Estimated by a model fitted to DFT

beta-trisilicon tetranitride (space group P6$_{3}$/m, no. 176), boron at the silicon position complexed with tellurium at the nitrogen position (B$_{\mathrm{Si}}$–Te$_{\mathrm{N}}$)
functional: ML-estimated HSE
complex binding energy (positive means attraction) for (B$_{\mathrm{Si}}$–Te$_{\mathrm{N}}$)$^{+1}$ from B$_{\mathrm{Si}}^{0}$ + Te$_{\mathrm{N}}^{+1}$: 2.24 eV

rutile (titanium(IV) oxide), arsenic at the oxygen position complexed with manganese in an interstitial position (As$_{\mathrm{O}}$–Mn$_{\mathrm{i}}$)
functional: ML-predicted HSE
complex binding energy (positive means attraction) for (As$_{\mathrm{O}}$–Mn$_{\mathrm{i}}$)$^{+4}$ from As$_{\mathrm{O}}^{+2}$ + Mn$_{\mathrm{i}}^{+2}$: 0.46 eV

GaAs (gallium monoarsenide), chlorine at the arsenic position complexed with a gallium vacancy (Cl$_{\mathrm{As}}$–V$_{\mathrm{Ga}}$)
functional: ML-estimated HSE
complex binding energy (positive means attraction) for Fermi level at the valence band maximum: 1.63 eV

rutile tin(IV) oxide, molybdenum at the tin position complexed with niobium at the tin position (Mo$_{\mathrm{Sn}}$–Nb$_{\mathrm{Sn}}$)
functional: estimated HSE
complex binding energy (positive means attraction) for (Mo$_{\mathrm{Sn}}$–Nb$_{\mathrm{Sn}}$)$^{+1}$ from Mo$_{\mathrm{Sn}}^{0}$ + Nb$_{\mathrm{Sn}}^{+1}$: 0.24 eV